Estimates, from a fitted model

Nominal ML-estimated Young's modulus E of Al5Co4Rh: 264 gigapascals
Nominal ML-estimated Young's modulus E of Al4Cs: 61 gigapascals
Nominal ML-estimated Young's modulus E of Cu6Se5: 37.5 gigapascals
Nominal ML-estimated Young's modulus E of Ni0.23Co1.77B: 301 gigapascals